According to ML-r2SCAN meta-GGA, a single Zr ↔ C site swap in trigonal Zr15Ge6C10 in P-3m1 (charge: 0) has a site-exchange energy for two neighboring atoms of 7.25 eV. At the ML-r2SCAN meta-GGA level, a single Ag ↔ Hf site swap in orthorhombic Ag2HfO3 in P2_12_12_1 (charge: 0) shows a site-exchange energy for two neighboring atoms of 2.55 eV.